Estimates, from a fitted model

Columns: ML-estimated band gap [eV]; ML-estimated thermal conductivity [W/(m K)]
dicesium selenide: 3.26, 0.78
C3Mn3O10Se3Si2: 4.13, 2.33
O6RbScTe2: 3.92, 1.36
BaLi2GeTe4: 1.20, 1.13
ErRbSe3Zn: 2.54, 1.19
BaS7Sb4: 1.69, 0.78
C0.8Si0.2 (P63/mmc): 3.52, 121
Mn0.95Co0.05O2H2: 3.50, 3.57
Mg0.89Ca0.11S: 4.82, 3.92
Al0.79In0.21CuTe2: 1.76, 2.91
K1.2Y0.17Nb0.83Br6: 2.06, 0.50
F12HI2Li: 4.81, 0.72
Ca0.95Ni0.05F2: 8.41, 6.4
AuFeO3: 1.50, 7.1
Bi3BrO11Se2: 3.42, 0.98
Sm2Hg3Br12: 3.31, 0.359
AgBa4LaTe6: 1.93, 0.72
Br6Pb4S: 2.76, 0.378
KO6P2Sb (P21): 4.24, 1.99
Be1.75Ho2O7SiZn0.25: 6.69, 3.56
RbSe2Y: 3.23, 2.42
SnWO5: 3.55, 5.7
K2Se6Si2Zn: 2.89, 0.86
CeO13SV3Y3: 2.00, 2.26
Ge0.18Sn0.82Sb2Se4: 0.73, 0.67
Al1.66Ga0.34O3: 7.80, 11.2
AgSbSeTe (Fm-3m): 0.38, 3.15
EuCuS0.3O0.7F: 1.96, 1.81
O3RbSb (P21/c): 3.88, 3.51
KGdTe0.02S1.98 (R-3m): 3.67, 2.59
NiBi0.75Eu0.25O3: 1.19, 2.86
BrH3O4W: 3.41, 1.58